# Values estimated by a neural network for materials that may not exist

ML-r2SCAN+rVV10 run on 1L BiOBr/Cu (111) finished: unrelaxed work of separation = 0.43 J/m²
ML-r2SCAN+rVV10 run on monolayer BiOBr on TiTe2 finished: unrelaxed work of separation = 0.22 J/m²
ML-r2SCAN+rVV10 run on 1L MoSi2N4/Pd (100) finished: unrelaxed work of separation = 0.70 J/m²
ML-r2SCAN+rVV10 run on monolayer PdS2 on Rh(111) finished: unrelaxed work of separation = 2.08 J/m²